Estimates, from a fitted model

For each compound: ML-estimated band gap energy [eV]; ML-estimated thermal conductivity [W/(m K)]; ML-estimated formation energy [eV/atom]
Te0.9Se0.1, 0.47, 1.25, -0.03
Ba1 Ge2 Nd1 S6 (Pmc2_1), 2.7, 0.79, -1.42
AgIn0.9Ga0.1Se2, 1.3, 0.76, -0.47
Hf2 Mn1 Na2 Se6, 1.5, 1.07, -1.36
Hg1 O2 Zn1, 2.4, 4.12, -1.05
Sr3In2Cl2O5, 3.7, 2.56, -2.60
Ge0.4Sn0.6S, 1.3, 0.93, -0.47
Cd0.01In0.96Te0.04As0.99, 0.54, 9.5, -0.28